Values estimated by a neural network for real and hypothetical materials (not first-principles results)

formula  theory  remark  predicted Tauc gap [eV]
amorphous Sb23Si68S9  ML-r²SCAN with HSE06's shift  a learned potential made the glass; this method failed a lab check  0.86